Every entry in this file is a machine-learned estimate of what the listed functional would return, not a calculated or measured result. Some random noise has been added.

Within ML-estimated r2SCAN, the dopant segregation energy for a single F interstitial at the interface of VIr (relaxed from COD 2310206) on Si(111) (remark: an idealized interface) comes to -1.80 eV.
Based on ML-estimated r2SCAN, the interfacial dopant segregation energy for an interstitial vanadium atom at the junction of Ti (hcp) and Si(100) (remark: an idealized interface) is estimated at about -3.3 eV.
[ML-estimated HSE06] The binding energy of the complex (neutral defects, isolated defects minus complex) for the (Ag_{Si} + Co_{i}) complex in Si is 1.5 eV.
ML-estimated r2SCAN puts the interfacial work of separation (both surfaces relaxed, impurity retained by the one that binds it more strongly) for a layer of Ir(111) on a substrate of spinel-type ZnGa2O4(001) with C at a dose of 5.8e14 cm^-2 sandwiched between them (remark: not checked against measurements) at 0.69 J/m^2.
Evaluating the relaxed separation work for Ta(110) on HfO2(001) (baddeleyite type) with N at a dose of 1.3e15 cm^-2 between them (remark: this method failed a lab check: a work of adhesion's change between two substrates) with ML-estimated r2SCAN+rVV10 gives about 1.4 J/m^2.
As for the Cu(111)/anti-rutile-type Ti2N(111) junction incorporating O impurities at 4.7e14 cm⁻² (remark: not checked against measurements), the work of separation (relaxed separated slabs minus the joined interface, per unit area, with the impurity on its preferred side) with ML-estimated r2SCAN comes out at 1.00 J/m^2.
For a system consisting of Co on Si's site next to interstitial Mo in diamond cubic Si (Fd-3m), the ML-estimated HSE06 binding energy of the complex (neutral pair from neutral constituents, > 0 is attractive) is 2.15 eV.
The predicted relaxed separation work for the interface between Cd(0001) and HfO2(001) (baddeleyite type) containing 5.7e14 H atoms per square centimetre (remark: this method failed a lab check: a work of adhesion's change between two substrates), using ML-estimated r2SCAN+rVV10, is 0.4 J/m^2.
The short answer is that the ML-estimated r2SCAN interface segregation energy (lowest-energy interface site minus semiconductor bulk site) for one Cl atom in an interstitial position at an interface site in the WSi2/SiGe(100) stack (remark: an idealized interface) is -3.1 eV.
